crystal	symmetry	case	method	remark	result
Mn5Si3	P63/mcm	-	ML-DFT (r2SCAN)	-	shear elastic modulus 90 GPa
AgP₂H₄C₆N₂O₂	P-1	-	ML-r2SCAN+rVV10	-	formation energy from the elements -0.3 eV per atom
AuRhS₂	R-3m	single Rh ↔ Au site swap, charge: 0	ML-r2SCAN+rVV10	-	close anti-site pair energy 2.6 eV
KAg₃Au₂	Cmmm	-	ML-DFT (r2SCAN)	-	plasma frequency ωp 5.8 eV
Cu₃Pt on a-SiO₂	-	-	ML-DFT (r2SCAN)	a learned potential made the glass; this method failed a lab check	eWF 4.3 eV
Ac₃Nb₂N₅S₂	I4/mmm	-	ML-hybrid DFT (HSE06)	-	predicted electronic band gap 0.7 eV
Mg₅Se₃S₂	I4/mmm	-	ML-r2SCAN+rVV10	without LO-TO splitting	top zone-centre optical mode 335 cm^-1
Cr₃GdMn₈O₂₀	Pm	-	ML-r2SCAN+U	-	predicted electronic band gap 0.4 eV
Ca3Au8	Immm	(010) surface	ML-DFT (r2SCAN)	-	work function Φ 4.0 eV
NiGe (210)–Zr (0001) interface	-	-	ML-r2SCAN+rVV10	this method failed a lab check	interfacial work of separation 3.6 J/m^2
BiTi₁₁N₁₁	I4/mmm	-	ML-DFT (r2SCAN)	-	bulk modulus K 204 GPa
Sr₂BaAsN	Pm	-	ML-r2SCAN+rVV10	-	bulk modulus K 45 GPa
Rb₂WPu₃O₁₂	C2/m	-	ML-DFT (r2SCAN)	-	formation energy from the elements -2.7 eV per atom
GaAsSb (Sb fraction 0.4375)/CdMgSe (Cd fraction 0.125) interface, (001) orientation, at the in-plane lattice constant of In₀.₇₅Al₀.₂₅As	-	-	ML-HSE06 + spin-orbit coupling	this method failed a lab check	conduction band discontinuity ΔEc (positive if higher in Cd₀.₁₂₅Mg₀.₈₇₅Se) 0.5 eV
β-Al2O3/β-Al1.5Ga0.5O3 on β-In0.25Ga1.75O3(010)	-	-	an ML model of a dielectric-dependent hybrid + spin-orbit coupling	this method failed a lab check	conduction band discontinuity ΔEc (positive if higher in β-Al₁.₅Ga₀.₅O₃) -0.5 eV
CaCu₃S₄(100) slab	Pm-3n	-	ML-DFT (r2SCAN)	-	work function Φ 4.2 eV
AlSiP	P3m1	-	ML-DFT (r2SCAN)	-	effective mass of holes 0.5 m₀
amorphous Zn52Fe31Si17 oxide	-	-	ML-r2SCAN with HSE06's shift	a learned potential made the glass; this method failed a lab check	predicted Tauc gap 3.6 eV
melt-quenched amorphous germanium-arsenic-tellurium-selenium (42 at.% Ge, 26 at.% As, 11 at.% Te and 21 at.% Se)	-	-	ML-DFT (r2SCAN)	a learned potential made the glass	static dielectric constant 21
Li₂Mg₃O₄(10-17) slab	R-3m	-	ML-DFT (r2SCAN)	-	valence band maximum below the vacuum level 4.7 eV
sodium aurate (NaAuO₂)	I4₁/amd	-	ML-DFT (r2SCAN)	-	predicted electronic band gap 1.8 eV
Fe₂SeO₆	P4₂/mnm	-	ML-hybrid DFT (HSE06)	-	formation energy from the elements -1.1 eV per atom
Ga (010)/1L-GaTe junction	-	-	ML-r2SCAN+rVV10 with HSE06 band edges	this method failed a lab check	Schottky barrier Φn 0.7 eV
RbTi6N8	P21/m	-	ML-r2SCAN, quasi-harmonic to first order	-	mean linear thermal expansion coefficient at 300 K from r2SCAN 9 ppm/°C